# Learned estimates of DFT results for known or invented materials

Task: estimate the ML-HSE06 + SOC result for the interface of Ge with GaPSb (87.5% Sb), coherently strained to (001)-oriented Si.
Answer: estimated band gap Eg of GaP₀.₁₂₅Sb₀.₈₇₅ 0.380 eV

Task: estimate the ML-HSE06 + SOC result for the interface of HgZnS (56.25% Hg) with InAlP (12.5% In), coherently strained to (110)-oriented Ge.
Answer: estimated band gap Eg of In₀.₁₂₅Al₀.₈₇₅P 2.12 eV

Task: estimate the ML-HSE06 + SOC result for AlAs0.625P0.375/ZnSe on GaAs(001).
Answer: estimated band gap Eg of ZnSe 2.33 eV

Task: estimate the ML-HSE06 + SOC result for the interface of InAs₀.₁₈₇₅P₀.₆₈₇₅Sb₀.₁₂₅ with AlGaSb (37.5% Al), coherently strained to (110)-oriented GaSb.
Answer: estimated band gap Eg of Al₀.₃₇₅Ga₀.₆₂₅Sb 1.04 eV

Task: estimate the ML-HSE06 + SOC result for the interface of In₀.₆₂₅Al₀.₃₁₂₅Ga₀.₀₆₂₅Sb with Cd₀.₆₈₇₅Mg₀.₃₁₂₅Se₀.₁₂₅Te₀.₈₇₅, coherently strained to (110)-oriented InSb.
Answer: estimated band gap Eg of Cd₀.₆₈₇₅Mg₀.₃₁₂₅Se₀.₁₂₅Te₀.₈₇₅ 1.50 eV

Task: estimate the ML-HSE06 + SOC result for the interface of In₀.₆₂₅Al₀.₁₈₇₅Ga₀.₁₈₇₅As with GaAsSb (37.5% Sb), coherently strained to (001)-oriented GaP.
Answer: estimated band gap Eg of GaAs₀.₆₂₅Sb₀.₃₇₅ 0.72 eV

Q: What does ML-HSE06 + SOC give for the interface of MgSSe (68.75% Se) with Cd₀.₄₃₇₅Mg₀.₅₆₂₅S₀.₄₃₇₅Se₀.₅₆₂₅, coherently strained to (001)-oriented InP?
A: The estimated band gap Eg of Cd₀.₄₃₇₅Mg₀.₅₆₂₅S₀.₄₃₇₅Se₀.₅₆₂₅ is 2.74 eV.

Task: estimate the ML-HSE06 + SOC result for Al0.8125In0.1875P/Al0.9375Ga0.0625P on GaAs0.125P0.875(001).
Answer: estimated band gap Eg of Al₀.₉₃₇₅Ga₀.₀₆₂₅P 2.23 eV

Q: What does ML-HSE06 + SOC give for the interface of Hg₀.₃₇₅Cd₀.₁₂₅Mg₀.₅Te with HgCdTe (31.25% Hg), coherently strained to (001)-oriented CdTe?
A: The estimated band gap Eg of Hg₀.₃₁₂₅Cd₀.₆₈₇₅Te is 0.68 eV.

Task: estimate the ML-HSE06 + SOC result for the interface of In₀.₈₁₂₅Al₀.₁₈₇₅As₀.₃₁₂₅P₀.₆₈₇₅ with In₀.₈₇₅Al₀.₁₂₅As₀.₈₇₅Sb₀.₁₂₅, coherently strained to (110)-oriented InP.
Answer: estimated band gap Eg of In₀.₈₇₅Al₀.₁₂₅As₀.₈₇₅Sb₀.₁₂₅ 0.439 eV

Task: estimate the ML-HSE06 + SOC result for the interface of InGaSb (18.75% In) with In₀.₅Ga₀.₅As₀.₅P₀.₅, coherently strained to (001)-oriented InP.
Answer: estimated band gap Eg of In₀.₅Ga₀.₅As₀.₅P₀.₅ 1.00 eV

Task: estimate the ML-HSE06 + SOC result for Si/Si0.90625Mg0.09375 on Si(110).
Answer: estimated band gap Eg of Si₀.₉₀₆₂₅Mg₀.₀₉₃₇₅ 1.00 eV